Source of all values: a machine-learned model estimating the named method's output, not calculations or measurements. Some random noise has been added.

We report the ML-r2SCAN interface segregation energy (referenced to the dopant inside the semiconductor, negative if the best interface site attracts it) for one N atom in an interstitial position at the interface between Cr and Si(001) (remark: an idealized interface) as -1.3 eV.
Next is an interface between amorphous Si0.7Ge0.3O2 and Si(001) containing a substitutional Zn atom (remark: an idealized interface; a learned potential made the glass), where ML-r2SCAN puts the energy of segregation (dopant at the optimal interface site minus dopant in the semiconductor) at -0.5 eV.
The value we adopt for the ML-r2SCAN interfacial segregation energy (energy at the preferred interface site, taking the semiconductor interior as zero) of the Fe interstitial placed at the ScRh3 (relaxed from COD 2310176)-on-Si(001) interface (remark: an idealized interface) is -2.1 eV.
Q: What is the ML-r2SCAN interfacial segregation energy (energy at the preferred interface site, taking the semiconductor interior as zero) for an interstitial Ti atom where Cr3Si meets SiGe(110) (remark: an idealized interface)? A: -2.7 eV.
ML-r2SCAN puts the dopant segregation energy (positive if the dopant prefers the semiconductor interior to every interface site) for the B interstitial at the interface of Mo3Si on Si(110) (remark: an idealized interface) at -4.0 eV.
The segregation energy (negative when the best interface site is more stable than a site inside the semiconductor) that ML-r2SCAN assigns to the N_i defect at an interface site in the VPd3/SiGe(001) stack (remark: an idealized interface) is -1.7 eV.
We consider the O_i defect located at the Si(110)/Ti (hcp) boundary (remark: an idealized interface), for which the ML-r2SCAN segregation energy per dopant atom is -1.3 eV.
For the energy of segregation (dopant at the optimal interface site minus dopant in the semiconductor) for interstitial F at the buried interface of Yb-covered Ge(110) (remark: an idealized interface), the ML-r2SCAN value is -3.5 eV.
ML-r2SCAN puts the interface segregation energy (lowest-energy interface site minus semiconductor bulk site) for the ZrSi/Ge(001) heterointerface hosting Be at a site normally held by Ge (remark: an idealized interface) at -1.34 eV.
Modelling C at a site normally held by Ge at the buried interface of VSi2-covered Ge(110) (remark: an idealized interface) with ML-r2SCAN, one finds that the interface segregation energy is about -1.08 eV.
